# A fitted model's guesses (not simulated directly)

With ML-r2SCAN+rVV10 with HSE06 band edges, we obtain for cubic BeTe(110) with a cubic Nb3Au(111) overlayer (remark: this method failed a lab check) an electron injection barrier of 1.24 eV.